Compound  Space group  Method  ω_p [eV]
monoclinic Pd3Ta4Te12  C2/m  ML-r2SCAN+rVV10  1.79
orthorhombic Ag4Hf  Pnma  ML-r²SCAN  3.52